Predictions of a model fitted to DFT for possibly hypothetical materials (not simulated directly)

* GdAl3O6 (C2/c): ML-DFT (r2SCAN) highest long-wavelength LO phonon frequency ω_LO 925 cm^-1
* Sr2SnO3 (P21/c), neutral O vacancy, O-rich: ML-DFT (r2SCAN) net moment change 0.0 Bohr magnetons